Crystal	Symmetry	Case	Theory	Result
BaPt$_{2}$Ru$_{4}$O$_{11}$	P6$_{3}$mc, No. 186	-	ML-r2SCAN	energy advantage of parallel spin alignment over the best alternative arrangement -11 meV per magnetic atom
BaAg$_{2}$Zn$_{2}$	I4/mmm, No. 139	-	ML-r2SCAN	interband imaginary permittivity ε″ at 1.25 eV 29.6
Zr$_{8}$C$_{3}$OV$_{4}$	I4/mcm, No. 140	-	ML-r2SCAN	bulk modulus divided by modulus of rigidity 1.76
CaSeO4	P21/c	at 300 K	ML-r2SCAN	percent of lattice heat conduction due to interband phonon tunneling 28.8